Properties predicted by machine learning (not calculations)

* Sr2TiSiO6 (P2_1/m, monoclinic): ML-r²SCAN formation energy -3.30 eV per atom
* Se-Ge-As glass (33 at.% Ge and 14 at.% As, balance Se): an ML model of a learned potential mass density (ρ) 4.38 g/cm^3
* Dion–Jacobson CsLaTa2O7, (203) slab, from the bulk band edges: ML-HSE06 ionization energy 6.87 eV
* Er2TeSe2 (P4_2/nmc, tetragonal): ML-r2SCAN+rVV10 (remark: without LO-TO splitting) highest phonon wavenumber at q = 0 (without LO–TO splitting) 209 cm-1